Machine-learned estimates follow: all values approximate what the named method would give, and none is a calculation or measurement. Some random noise has been added.

In the ML-HSE06 description of the Ti–F complex (Ti_Ge–F_Ge) in α-Ge, the binding energy of the complex for neutral defects (positive means attraction) is 2.1 eV.
What does ML-HSE06 give for the total binding energy (energy released on assembling the neutral cluster from isolated neutral defects) of a complex of one vacancy and one Be and one Bi on adjoining lattice sites in Si-I? 3.5 eV.
In the case of the Hf interstitial at the interface that Ge (001) forms with a-TiO₂ (remark: an idealized interface; a learned potential made the glass), the dopant segregation energy (positive if the dopant prefers the semiconductor interior to every interface site) from ML-r2SCAN is -5.17 eV.
For the complex formed by aluminum-site phosphorus and a vanadium interstitial defect in θ-aluminum(III) oxide, ML-HSE06 gives the association energy (neutral pair from neutral constituents, positive = bound) as 3.6 eV.
Estimated binding energy E_b for neutral defects (positive if bound) for the Mo(i)-Sc(Si) complex in Si (ML-HSE06): 2.1 eV.
The value we adopt for the ML-r2SCAN+rVV10 separation energy per unit area (after relaxation, impurity kept on the side that minimizes the energy) of Ca (001) in contact with ReB₂ (11-20) (rhenium diboride structure) across an interface containing an amount of O equivalent to 1.38 ML (remark: this method has passed no lab check, and failed one on pairs that react) is about 0.7 J/m^2.
Next is bromine at a substitutional site complexed with tin at a substitutional site in α-Ge, where ML-HSE06 puts the complex binding energy (energy released on pairing) for neutral pair from neutral constituents at about 0.9 eV.
The ML-r2SCAN relaxed film-substrate work of separation for the Ni (111)/Pt-terminated PtCoO₂ (0001) (delafossite structure) junction incorporating N at a coverage of 0.11 ML (remark: not checked against measurements) is 4.4 J/m^2.
